Machine-learning estimates for materials that may not exist (not first-principles results).

Task: estimate the ML-r2SCAN+rVV10 result for a (100)-oriented surface of La2Sn (space group Pnma).
Answer: work function 2.72 eV